crystal	symmetry	theory	electron effective mass [m_e]
Cd3S2Cl2	P21/c	ML-r2SCAN meta-GGA	0.254